Estimated by a model fitted to DFT

{"formula": "4H-SiC", "sg": "P63mc", "case": "As on Si's site next to Te on Si's site", "xc": "ML-HSE06", "binding energy (positive if they attract) (between neutral defects) [eV]": 0.21}
{"formula": "cubic GaSb", "sg": "F4̄3m", "case": "Pᵢ migration, zinc-blende, q=0", "xc": "ML-estimated HSE06", "migration barrier [eV]": 0.57}
{"formula": "zincblende ZnSe", "case": "hafnium atom occupying a zinc lattice site next to an oxygen atom occupying a selenium lattice site", "xc": "ML-predicted HSE06", "remark": "shallow levels aren't counted", "transition level above valence band (+1/0) [eV]": 1.98}
{"formula": "tetragonal ZrO₂", "sg": "P4₂/nmc", "case": "Inᵢ migration, tetragonal, q=+1", "xc": "surrogate r2SCAN", "migration barrier [eV]": 1.39}
{"formula": "orthorhombic HfO₂", "sg": "Pca2₁", "case": "Pᵢ migration, polar orthorhombic, q=+1", "xc": "ML-estimated r2SCAN", "migration barrier [eV]": 1.37}
{"formula": "Si-I", "case": "beryllium-vacancy complex", "xc": "ML-predicted HSE06", "binding energy (positive if they attract) (between neutral defects) [eV]": 2.32}
{"formula": "wurtzite GaN", "sg": "P63mc", "case": "W on Ga's site next to Zn on Ga's site", "xc": "ML-HSE06", "binding energy (positive if they attract) (W_Ga(+2) + Zn_Ga(-1) → W_Ga–Zn_Ga(+1)) [eV]": 1.04}
{"formula": "cubic TiN", "sg": "Fm3̄m", "case": "vacancy-mediated vanadium diffusion on the nitrogen sublattice, rock-salt", "xc": "estimated r2SCAN", "migration barrier [eV]": 3.74}
{"formula": "cubic BAs", "sg": "F4̄3m", "case": "Cᵢ migration, zinc-blende, q=+2", "xc": "surrogate HSE06", "migration barrier [eV]": 1.25}
{"formula": "alpha-Al₂O₃", "sg": "R3̄c", "case": "arsenic atom occupying an aluminum lattice site next to a nitrogen atom occupying an oxygen lattice site", "xc": "ML-predicted HSE06", "binding energy (positive if they attract) (As_Al(+2) + N_O(0) → As_Al–N_O(+2)) [eV]": 0.6}
{"formula": "diamond-cubic Ge", "sg": "Fd3̄m", "case": "zinc-vacancy complex", "xc": "surrogate HSE06", "remark": "shallow levels aren't counted", "transition level above valence band (-1/-2) [eV]": 0.29}
{"formula": "monoclinic HfZrO₄", "sg": "Pc", "case": "nitrogen atom occupying an oxygen lattice site next to an antimony atom occupying a zirconium lattice site, alloy in an ordered configuration", "xc": "surrogate HSE06", "binding energy (positive if they attract) (between neutral defects) [eV]": 3.18}
{"formula": "zincblende GaAs", "case": "iron atom occupying a gallium lattice site next to a hafnium atom occupying a gallium lattice site", "xc": "ML-estimated HSE06", "remark": "shallow levels aren't counted", "transition level above valence band (+1/0) [eV]": 0.22}
{"formula": "cubic Nb", "sg": "Im3̄m", "case": "Bᵢ migration, bcc", "xc": "surrogate r2SCAN", "migration barrier [eV]": 1.01}
{"formula": "zincblende SiGe", "case": "boron atom occupying a silicon lattice site next to a phosphorus atom occupying a germanium lattice site, alloy in an ordered configuration", "xc": "surrogate HSE06", "binding energy (positive if they attract) (Fermi level at mid-gap) [eV]": 0.3}
{"formula": "ZB InP", "case": "copper atom occupying an indium lattice site next to a lutetium atom occupying an indium lattice site", "xc": "ML-predicted HSE06", "remark": "shallow levels aren't counted", "transition level above valence band (0/-1) [eV]": 0.26}
{"formula": "beta-Ga2O3", "sg": "C2/m", "case": "B on Ga's site next to Si on Ga's site", "xc": "surrogate HSE06", "binding energy (positive if they attract) (B_Ga(0) + Si_Ga(+1) → B_Ga–Si_Ga(+1)) [eV]": 0.07}
{"formula": "bixbyite In₂O₃", "sg": "Ia3̄", "case": "aluminum atom occupying an indium lattice site next to a sodium atom occupying an indium lattice site", "xc": "estimated HSE06", "remark": "shallow levels aren't counted", "transition level above valence band (+1/0) [eV]": 0.62}
{"formula": "2H-WS2", "sg": "P63/mmc", "case": "vacancy of W next to interstitial Cr", "xc": "ML-HSE06", "binding energy (positive if they attract) (Fermi level at the conduction band's bottom) [eV]": 3.04}
{"formula": "w-AlN", "case": "arsenic atom occupying a nitrogen lattice site next to a tungsten atom occupying an aluminum lattice site", "xc": "surrogate HSE06", "binding energy (positive if they attract) (As_N(0) + W_Al(+3) → As_N–W_Al(+3)) [eV]": 0.8}
{"formula": "tetragonal SrTiO₃", "sg": "I4/mcm", "case": "fluorine atom occupying an oxygen lattice site next to interstitial fluorine", "xc": "ML-estimated HSE06", "binding energy (positive if they attract) (Fermi level at the host's own trapped hole's level) [eV]": 0.1}
{"formula": "hexagonal GeO₂", "case": "arsenic atom occupying an oxygen lattice site next to a phosphorus atom occupying an oxygen lattice site", "xc": "ML-HSE06", "binding energy (positive if they attract) (As_O(+1) + P_O(+2) → As_O–P_O(+3)) [eV]": 1.8}
{"formula": "rhombohedral LaAlO3", "sg": "R-3c", "case": "Ca on La's site next to Mo on La's site", "xc": "ML-HSE06", "binding energy (positive if they attract) (between neutral defects) [eV]": 3.38}
{"formula": "beta-Si₃N₄", "case": "carbon atom occupying a silicon lattice site next to a zinc atom occupying a silicon lattice site", "xc": "estimated HSE06", "binding energy (positive if they attract) (C_Si(-2) + Zn_Si(-2) → C_Si–Zn_Si(-4)) [eV]": -1.12}